Learned estimates of DFT results for materials that may not exist (not first-principles results):

| crystal | symmetry | method | WF [eV] |
|---|---|---|---|
| cubic Mo2TcW (211) | Fm-3m | ML-DFT (r2SCAN) | 4.18 |
| tetragonal Nb3Pd4Ti (101) | P4/mmm | ML-DFT (r2SCAN) | 4.18 |